Surrogate-model predictions

Calculations on the In_Ga-Si_O pair in β-Ga2O3 with ML-HSE06 (remark: shallow levels aren't counted) yield a transition level above valence band (+2/0) of 2.5 eV. With ML-HSE06, we obtain for a complex of boron at a carbon site and a K_i interstitial in 3C-SiC (remark: shallow levels aren't counted) a transition level for +1/0 relative to the VBM of 0.29 eV. Calculations on the nearest-neighbour pair of C at a site normally held by Al and a single Se atom replacing O in α-Al2O3 (R-3c) with ML-predicted HSE06 (remark: shallow levels aren't counted) yield a E(+3/+1) − E_VBM of 1.34 eV. With ML-predicted HSE06, we obtain for a single Ti atom replacing Zr with the Ag_Zr substitutional defect as its nearest neighbour in Hf0.5Zr0.5O2 in hafnia's polar orthorhombic form, with Hf and Zr in alternate (001) planes (remark: shallow levels aren't counted) a thermodynamic +1/0 level above the valence band of 0.59 eV. Calculations on the 1NN complex of the P_Si substitutional defect with a single Ru atom replacing Si in zinc-blende SiGe (F-43m) (an ordered alloy) with surrogate HSE06 (remark: shallow levels aren't counted) yield a 0/-1 level relative to the VBM of 1.05 eV. Calculations on Hf on Mo's site next to P on S's site in bulk 2H-MoS2 with ML-estimated HSE06 (remark: shallow levels aren't counted) yield an energy of the -1/-2 transition above the valence band top of 0.76 eV. With ML-HSE06, we obtain for the N_O-N_i pair in anatase TiO2 (remark: shallow levels aren't counted) a +2/0 charge-state transition energy above the VBM of 2.24 eV. Calculations on the nearest-neighbour configuration of La at a site normally held by Hf and one F atom in place of a host O atom in baddeleyite-type HfO2 with ML-predicted HSE06 (remark: shallow levels aren't counted) yield a transition level above valence band (+1/0) of 0.51 eV. With ML-estimated HSE06, we obtain for the Sb_Ga-Ga_i pair in wurtzite GaN (remark: shallow levels aren't counted) a transition level above valence band (+2/+1) of 2.7 eV. With estimated HSE06, we obtain for an interstitial C atom immediately neighbouring the O_i defect in α-quartz SiO2 (remark: shallow levels aren't counted) a (0/-1) level measured from the valence band maximum of 5.17 eV. With ML-HSE06, we obtain for Lu on Al's site next to P on La's site in rhombohedral perovskite LaAlO3 (remark: shallow levels aren't counted) a ε(-3/-4) − E_V of 5.26 eV. With ML-predicted HSE06, we obtain for the Pd_Si-K_i pair in silicon (remark: shallow levels aren't counted) a +1/0 level relative to the VBM of 0.54 eV. Calculations on the nearest-neighbour pair of a single Mg atom replacing Ge and the S-on-O substitution in quartz-type GeO2 with ML-estimated HSE06 (remark: shallow levels aren't counted) yield a position of the +3/+2 level above the VBM of 1.02 eV. Calculations on an Al atom occupying a Ga site next to substitutional As on the Ga sublattice in zinc-blende GaAs with estimated HSE06 (remark: shallow levels aren't counted) yield a position of the +2/+1 level above the VBM of 0.46 eV. With estimated HSE06, we obtain for the Hf_B-V_B pair in h-BN (P63/mmc) (remark: shallow levels aren't counted) a transition level above valence band (0/-1) of 2.89 eV. With ML-estimated HSE06, we obtain for the Zn vacancy as a nearest neighbour of substitutional Mn on the In site in crystalline InGaZnO4, with Ga and Zn ordered in rows (remark: shallow levels aren't counted) a thermodynamic charge transition level (-1/-2) from the valence band of 1.59 eV.